Estimates for ideal, clean interfaces

Within surrogate r2SCAN+rVV10, Ir (001) on BeO (10−10) (remark: this method failed a lab check: a work of adhesion's change between two substrates) is found to have an interfacial cleavage energy of 1 J/m^2.
Within surrogate r2SCAN+rVV10, NbRuSb (100) [F-43m]/GaSb (100) [F-43m] is found to have a work of separation (WoS) of 2.1 J/m^2.
Ba5Ta4O15 (0001) [P-3m1]/MoS2 (0001) [P63/mmc] was studied in surrogate r2SCAN+rVV10, where its work of separation (WoS) equals 0.4 J/m^2.
TbN (100) [Fm-3m]/MgMoO4 (110) [C2/m] was studied in surrogate r2SCAN+rVV10, where its work of separation (WoS) equals 1 J/m^2.